LiBe$_4$As$_3$ (P4/mmm, no. 123) by ML-DFT-r2SCAN → DOS effective mass m$_d$* of the conduction band 0.56 m_e
AuGa$_5$Te$_8$ (P$\bar{4}$2m, no. 111) by ML-r²SCAN+rVV10 → DOS effective mass m$_d$* of the conduction band 0.216 m_e
Na$_2$O(TeO$_3$)$_2$ (C2/c, no. 15) by ML-DFT-r2SCAN → DOS effective mass m$_d$* of the conduction band 0.58 m_e
Fr$_2$KOsO$_4$ (I4/mmm, no. 139) by ML-DFT-r2SCAN → DOS effective mass m$_d$* of the conduction band 8.0 m_e